This document contains no calculations or measurements, only machine-learned estimates of what each named method would give. Some random noise has been added.

System: Sr (111) bonded to W-terminated WC (0001) with C at a coverage of 0.86 ML in between (remark: this method has passed no lab check, and failed one on pairs that react); functional: estimated r²SCAN+rVV10; work of separation after relaxation: 2.7 J/m^2.
Method: estimated HSE06; property: E_bind (energy cost of separating the pair) for neutral defects; structure: a defect pair of a P-for-Se substitution and a N-for-Se substitution in ZnSe; value: 1.0 eV.
For the dopant segregation energy (positive if the dopant prefers the semiconductor interior to every interface site) for interstitial Al at the Si (001) face beneath a layer of BeAu (remark: an idealized interface), the estimated r2SCAN value is -2.8 eV.
For Al (001) in contact with rutile-type TiO2 (110) across an interface containing O impurities at 1.4e15 cm⁻² (remark: this method failed a lab check: a work of adhesion's change between two substrates), estimated r²SCAN+rVV10 gives the separation energy per unit area (after relaxation, impurity kept on the side that minimizes the energy) as 2.6 J/m^2.
For Ni incorporated on the Zr sublattice neighboring a vacancy on the Zr sublattice (NiZr–VZr) in baddeleyite (O2Zr), estimated HSE06 gives the Eb (positive = bound) for neutral pair from neutral constituents as 0.2 eV.
Modelling an overlayer of Cd (0001) on B-terminated ZrB2 (0001) with F impurities at 1.2e15 cm⁻² at the buried interface (remark: this method has passed no lab check, and failed one on pairs that react) with estimated r²SCAN+rVV10, one finds that the work of adhesion (energy per area to part the interface into relaxed surfaces, leaving the impurity where the energy is lower) is 1.67 J/m^2.
The estimated HSE06 interstitial-to-cluster binding energy for interstitial W trapped by a complex of one vacancy and two Sb on adjoining lattice sites in diamond-cubic Ge (Fd-3m) (remark: all defects neutral) is about 2.20 eV.
Based on estimated r2SCAN, the segregation energy (dopant energy at the best interface site minus that inside the semiconductor) for the Ta_i defect at the plane of contact between PdGe and Si (001) (remark: an idealized interface) is estimated at -2.3 eV.
The neutral binding energy (referenced to the two isolated neutral defects, positive if pairing is favoured) that estimated HSE06 assigns to a complex of a single Au atom replacing Mo and an extra H atom on the monolayer at nearest-neighbour separation in 1L-MoS2 is 2.3 eV.
Estimated r2SCAN puts the dopant segregation energy (best interface site relative to the semiconductor interior, negative if the interface is preferred) for the In_Si substitutional defect at the interface between Cr3Ga and Si (110) (remark: an idealized interface) at -0.9 eV.
Note that the estimated HSE06 binding energy of the complex (> 0 is attractive) for neutral defects for the Cr_i-Zr_i complex in ZnTe (zinc telluride) is 0.8 eV.
Estimated HSE06 | a single PV defect in diamond cubic silicon (Fd-3m) with one Zr atom in an interstitial position attached | interstitial trapping energy (energy before capture minus energy after, neutral charge states throughout) | 3.02 eV
For the Sn (100)/HfGeO4 (001) interface with an amount of N equivalent to 1/2 ML (remark: not checked against measurements), we find the estimated r2SCAN relaxed separation work to be 0.22 J/m^2.
The estimated r2SCAN data give the relaxed work of separation (impurity left on the energetically preferred surface) for corundum-type In2O3 (11-20) covered first with a sheet density of 4.4e14 O atoms per cm² and then with Co (0001) (remark: not checked against measurements) as 1.4 J/m^2.
At the estimated r2SCAN level, the best-site segregation energy (interface minus semiconductor interior) for an interface between YB2 (relaxed from COD 1510853) and Si (111) containing an interstitial Nb atom (remark: an idealized interface) is -1.0 eV.
